# Predictions of a model fitted to DFT for materials that may not exist

[ML-r2SCAN+rVV10] GaSe (0001) [P6₃/mmc] on a cubic PbTiO₃ (100) substrate: dipole potential step across the interface = -0.24 eV
[ML-r2SCAN meta-GGA] triclinic protactinium oxide (Pa₂O₅) [P1̄, #2]: elastic constant C33 = 245 GPa
[ML-r2SCAN meta-GGA] monoclinic ordered SrCaAl₃.₅Ga₁.₅ [C2/m, #12]: elastic constant C11 = 101 GPa
[ML-r2SCAN meta-GGA] NiMn2Se4 [C2/m]: zero-point vibrational energy = 26.3 meV/atom
[ML-r2SCAN meta-GGA] orthorhombic VEr₃Si₅Ge₃ [Cmcm, #63]: imaginary part of the dielectric constant due to interband transitions at 0.5 eV = 58
[ML-r2SCAN meta-GGA] rhombohedral LaY₁₂Sn₂Au₉ intermetallic [R3̄m, #166]: reflectivity for light of wavelength 450 nm = 43.8 %
[ML-r2SCAN+rVV10 shifted to the HSE06 gap] monoclinic C₁₈H₁₆Te₂S₂ [P2₁/c, #14]: direct contribution to the absorption coefficient at 589 nm = 0.0 per μm
[ML-r2SCAN+rVV10] orthorhombic sodium thallium manganese bromide (NaTlMnBr₄) [Imma, #74]: energy of cohesion = 3.08 eV per atom